Cu2Sb on 6H-SiC(0001); ML-DFT-r2SCAN; interface energy 1.65 J/m2
VB<sub>2</sub> on an AlGaN<sub>2</sub>(000-1) substrate; ML-DFT-r2SCAN; interface energy 1.48 J/m2
La<sub>4</sub>Rh<sub>3</sub> on a GaAs(001) substrate; ML-DFT-r2SCAN; interface energy -1.22 J/m2
VB<sub>2</sub> on an AlP(110) substrate; ML-DFT-r2SCAN; interface energy 1.68 J/m2
WGe<sub>2</sub> on an InGaP<sub>2</sub>(001) substrate; ML-DFT-r2SCAN; interface energy 1.15 J/m2
PtSn<sub>4</sub> on a H-terminated diamond(110) substrate; ML-DFT-r2SCAN; interface energy -0.30 J/m2
ZrW2 on Si(001), with segregated S; ML-DFT-r2SCAN; interface energy -0.05 J/m2
YRh5 on SiGe(110); ML-DFT-r2SCAN; interface energy -2.52 J/m2